Surrogate-model predictions for materials that may not exist.

Pd₉Cu₂Pt (P4/mmm)
functional: ML-DFT (r2SCAN)
estimated SOC-corrected band gap: 0.00 eV

CsRbSnTe3 (P-1)
functional: ML-hybrid DFT (HSE06)
estimated SOC-corrected band gap: 1.62 eV